hexagonal MgSrAsI (P63mc) / ML-r2SCAN+rVV10 / mean electron mass: 0.41 m_e
triclinic YbAgF4 (P1) / ML-r2SCAN / predicted band gap: 0.38 eV
non-crystalline As24Ge18S43Se3Si12 / ML-r2SCAN+D3 (remark: a learned potential made the glass) / formation energy: -0.25 eV/atom
non-crystalline Hf0.53La0.36Zr0.11OxNy (N/(N+O) = 0.36) / ML-r2SCAN+rVV10 (remark: a learned potential made the glass) / density: 7.90 g/cm³
orthorhombic In4Rh2BaS6 (Pbca), (010) surface, from the bulk band edges / ML-r2SCAN / ionization energy: 3.64 eV
monoclinic RuGe2 (C2/m), (20-1) surface / ML-r2SCAN / work function: 4.80 eV
tetragonal HfNi2Si (P42/mmc) / ML-r2SCAN / plasma frequency: 3.27 eV
tetragonal Ta3Si6Pt2Au4 (P4/nmm) / ML-r2SCAN / shear modulus: 53 GPa
MnInO(BO3) (Pnma) / ML-r2SCAN+U and HSE06 / static permittivity: 9.8
amorphous Sn oxynitride with 42% N / ML-r2SCAN+rVV10 (remark: a learned potential made the glass) / formation energy: -0.98 eV/atom
Nd2(SO4)3 (C2/c) / ML-r2SCAN / energy of formation: -2.29 eV/atom
rhombohedral CoAu7P4Sn12 (R-3), (01-12) surface / ML-RPBE / adsorption energy of H by RPBE: 0.00 eV
monoclinic lithium iron arsenate (Cc) / ML-HSE06 (remark: without LO-TO splitting) / top optical phonon: 868 cm-1
non-crystalline Al2O3-BaO (47.1 mol% Al2O3, balance BaO) / ML-r2SCAN+rVV10 (remark: a learned potential made the glass) / density: 4.05 g/cm³
Ca2GeO4 (Pnma) / ML-r2SCAN0 (remark: without LO-TO splitting) / top optical phonon: 804 cm-1
tetragonal Sn2SrPd9 (P4/mmm) / ML-r2SCAN / plasma frequency: 3.01 eV
cubic PtIr2NiTi6Li2 (F-43m) / ML-r2SCAN / energy of formation: -0.66 eV/atom
monoclinic ZnMgIN (P21), (010) surface / ML-r2SCAN / ionization energy: 5.51 eV
hexagonal calcium (P63/mmc), dilute solid solution of aluminum / ML-r2SCAN / heat of solution from its element: -0.17 eV
tetragonal La2Ra3C4O12 (I-42m), calculated at 300 K / ML-r2SCAN / isotopically pure lattice thermal conductivity: 1.18 W/(m K)
amorphous Lu46La40Al14 oxide / ML-r2SCAN+rVV10 (remark: a learned potential made the glass) / Young's modulus: 98 GPa
non-crystalline B73Sb7Se20 / ML-r2SCAN with HSE06's shift (remark: a learned potential made the glass; this method failed a lab check) / predicted Tauc gap: 2.29 eV
non-crystalline Al2O3-CaO-P2O5 (42.5 mol% CaO and 11 mol% P2O5, balance Al2O3) / ML-r2SCAN (remark: a learned potential made the glass) / static dielectric constant: 8.5
Ba5Ta2O10 (Imma) / ML-r2SCANh / static permittivity: 27.8